Machine-learning estimates, not calculations

formula & theory & remark & work of separation [J/m²] \\
\hline
Pm-3m HoHg(100) on Pnma SrCaGe(001) & surrogate r²SCAN+rVV10 & this method failed a lab check: work of separation & 1.61 \\